Approximate values from a learned model for known or invented materials

## tetragonal Ag₂InGaTe₄ [No. 82], substitutional chlorine on the tellurium site (Cl_Te), Δμ at the growth limit of lowest defect ΔHf
ML-r2SCAN+rVV10 with HSE06 band edges results
remark: further charges may be stable
defect formation energy with EF halfway between the VBM and CBM: 1.15 eV

## amorphous Sb₃₉Te₃₇P₁₆As₈
ML-r2SCAN with HSE06's shift results
remark: a learned potential made the glass; this method failed a lab check
predicted Tauc gap: 0.47 eV

## interface between Co(0001) and Si-ended W₅Si₃(110)
ML-r2SCAN+rVV10 results
remark: this method failed a lab check
ideal work of separation (W_sep): 3.79 J m-2

## rhombohedral ZnMoN₂ [No. 160], molybdenum interstitial (Moᵢ), Δμ at the growth limit of lowest defect ΔHf
ML-r2SCAN+rVV10 with HSE06 band edges results
remark: further charges may be stable
defect formation energy with EF halfway between the VBM and CBM: 6.33 eV

## monoclinic In₂₅S₂₄ [No. 8]
ML-r2SCAN+rVV10 results
predicted energy band gap: 0.41 eV

## rhombohedral NiSc₂HfO₆(0001) surface [No. 146], from the bulk band edges
ML-r2SCAN results
E_vac − E_VBM: 5.64 eV

## Tb3Gd3Cu2SiGeS14 [P21/c], F on S's site
ML-r2SCAN with HSE06 band edges results
remark: further charges may be stable; 4f levels left out
(0/-1) CTL above the VBM: 1.84 eV

## trigonal Na₂Zr₂Sc₂CuTe₅S₂ [No. 156]
ML-HSE06 results
predicted energy band gap: 0.00 eV

## monoclinic RbH₂PO₃ [No. 14], substitutional carbon on the oxygen site (C_O)
ML-HSE06 results
remark: further charges may be stable
(0/-1) CTL above the VBM: 3.64 eV

## Mg2Cu3Zn [R-3m]
ML-r2SCAN+rVV10 results
unscreened plasma frequency: 6.84 eV

## a-Lu₂Si₂O₇ gate dielectric on AlGaAs₂
ML-r2SCAN with hybrid band edges results
remark: a learned potential made the glass; this method failed a lab check
electron barrier from AlGaAs₂ into Lu₂Si₂O₇: 1.87 eV

## cubic Y₂(CO₃)₃ [No. 199], interstitial lithium atom (Liᵢ), Δμ at the growth limit of lowest defect ΔHf
ML-r2SCAN with HSE06 band edges results
remark: further charges may be stable
defect formation energy with EF halfway between the VBM and CBM: 0.75 eV